# Estimates from a network trained on simulations for known or invented materials (not simulated directly)

LaHoS<sub>3</sub> (P2<sub>1</sub>/m), neutral holmium vacancy, Ho-rich; ML-r2SCAN+rVV10; formation energy 8.8 eV
TiGe<sub>7</sub>O<sub>16</sub> (P2), neutral oxygen vacancy, O-rich; ML-r2SCAN+rVV10; formation energy 3.5 eV
BeMgZr2O6 (C2/c), neutral O vacancy, O-rich; ML-r2SCAN+U; formation energy 6.6 eV
TaNb2Rh (P42/mmc), neutral Nb vacancy, Nb-rich; ML-r2SCAN; formation energy 3.3 eV
V<sub>2</sub>AlC (R-3m), neutral carbon vacancy, C-rich; ML-r2SCAN; formation energy 2.0 eV
C22H24P4NiO8 (P-1), neutral H vacancy, H-rich; ML-r2SCAN+rVV10; formation energy 1.8 eV
ThZrGa<sub>2</sub>O<sub>7</sub> (C2), neutral thorium vacancy, Th-rich; ML-r2SCAN; formation energy 16.5 eV
KPb<sub>2</sub>Cl<sub>5</sub> (I4/mcm), neutral potassium vacancy, K-rich; ML-r2SCAN+rVV10; formation energy 5.7 eV
ZnAlPS (R3m), neutral S vacancy, S-rich; ML-r2SCAN; formation energy 4.3 eV
CaHf<sub>3</sub>N<sub>4</sub> (Pm-3m), neutral nitrogen vacancy, N-rich; ML-r2SCAN; formation energy 3.9 eV
Mg<sub>2</sub>Ga<sub>4</sub>Si<sub>5</sub>O<sub>18</sub> (Cccm), neutral magnesium vacancy, Mg-rich; ML-r2SCAN; formation energy 10.9 eV
Ba2Mn4V3Ir9Pd2Au4 (Pc), neutral Au vacancy, Au-rich; ML-r2SCAN; formation energy 1.0 eV
Y<sub>2</sub>Zr<sub>2</sub>O<sub>7</sub> pyrochlore, neutral yttrium vacancy, Y-rich; ML-r2SCAN; formation energy 12.7 eV
C<sub>6</sub>H<sub>4</sub>O<sub>2</sub>NBr (P-1), neutral carbon vacancy, C-rich; ML-r2SCAN+U; formation energy 0.4 eV
Hf<sub>2</sub>AlN (R3m), neutral aluminum vacancy, Al-rich; ML-r2SCAN; formation energy 3.1 eV
HgAs<sub>2</sub>S<sub>4</sub> (P2<sub>1</sub>/c), neutral sulfur vacancy, S-rich; ML-r2SCAN+rVV10; formation energy 1.0 eV